Predictions of a model fitted to DFT

amorphous Si63B29Zr8 oxynitride with 46% N was studied in ML-r²SCAN+rVV10 (remark: a learned potential made the glass), where its formation energy per atom equals -1.97 eV per atom.
Within ML-r2SCAN, monoclinic Nd2Ba3H2S5 (space group Cc) is found to have a hole effective mass of 2.27 m_e.
The (001) facet of monoclinic CoTl3Se3 (space group P2_1/m) was studied in ML-r2SCAN, where its ionisation energy equals 4.27 eV.
Within ML-r2SCAN, tetragonal In5Sc4La (space group P4/mmm) is found to have a plasma frequency of 3.14 eV.
Within ML-r2SCAN, Al0.49B0.26La0.14Zr0.11Ox glass (remark: a learned potential made the glass) is found to have a static k value of 11.1.
the interface between Fe(110) and BeAl2O4(100) (olivine structure) was studied in ML-r²SCAN+rVV10 (remark: this method failed a lab check), where its ideal work of separation equals 1.96 J/m2.
Within ML-r2SCAN, a dilute Mn solute in Mo (space group Im-3m) is found to have a dissolution energy from the elemental solute of 0.24 eV.
Within ML-r²SCAN+rVV10, Ag3InI6 (space group P21) is found to have a hole effective mass of 1.54 m_e.
amorphous Ga95Al5 oxide was studied in ML-r2SCAN (remark: a learned potential made the glass), where its static k value equals 11.0.
Mg3SbN (space group Pm-3m) was studied in ML-r²SCAN+rVV10, where its direction-averaged phonon thermal conductivity of the isotopically pure crystal at 300 K from the Boltzmann transport equation with r2SCAN equals 9.6 W/mK.
Within ML-HSE06, the (010) facet of orthorhombic HgVEr2HS6 (space group Cmc2_1) (from the bulk band edges) (remark: 4f levels left out) is found to have an ionisation energy of 6.73 eV.
Within ML-r2SCAN, tetragonal MoCrSr2O6 (space group I4/m) is found to have a bulk modulus K of 181 GPa.
Bi-site Sn in monoclinic Bi2SrO4 (space group C2/m) was studied in an ML model of the study of a defect (r²SCAN+rVV10, against HSE06's band edges) (remark: further charges may be stable), where its ΔHf of the defect at EF = E_VBM + Eg/2 in its most favorable growth limit equals 1.47 eV.
Within ML-r2SCAN, the neutral N vacancy in monoclinic GaAlLa8N10 (space group Cm) (N-rich conditions) is found to have a formation energy E_f of 1.65 eV.
Within ML-r²SCAN+rVV10, monolayer WSi2N4 on RuAl(110) is found to have an unrelaxed separation energy per unit area of 0.41 J/m2.
Within ML-r2SCAN, the (110) facet of cubic Ni2As (space group Fm-3m) is found to have an E_surf of 1.09 J/m2.
Within ML-r²SCAN+rVV10, trigonal CaCl2 (calcium dichloride) (space group P-3m1) (temperature: 300) is found to have a direction-averaged phonon thermal conductivity of the isotopically pure crystal at 300 K from the Boltzmann transport equation with r2SCAN of 4.6 W/mK.
Zn and Pt on each other's sites in Ba5Pt2Zn5 (space group C2/m) (charge: 0) was studied in ML-r2SCAN, where its swap energy ΔE_swap for two nearby atoms equals 0.37 eV.
rhombohedral IrCuF6 (space group R-3) was studied in ML-r²SCAN and r²SCAN+rVV10, where its clamped-ion dielectric permittivity ε(∞) equals 5.59.
Within ML-r²SCAN+rVV10 with HSE06 band edges, a Sb(01-12) contact to monolayer ZrS2 (remark: this method failed a lab check) is found to have an Ec − EF at the interface of 0.27 eV.
Within an ML model of a learned potential, Te0.56Ga0.17Se0.14Sb0.13 glass is found to have a specific mass of 5.50 g/cc.
Within ML-r²SCAN+rVV10, Pm-3m HoRh(110) on P-4m2 AlGaAs2(100) [zincblende (110)] (remark: this method failed a lab check) is found to have an ideal work of separation of 2.12 J/m2.
orthorhombic ReCa6NaBa5S3O24 (space group Pmmm) was studied in ML-r2SCAN, where its r2SCAN-calculated ε_inf equals 3.57.
Within ML-r2SCAN, tetragonal BiHgBaNa (space group P4/nmm) is found to have a bulk modulus K of 25.9 GPa.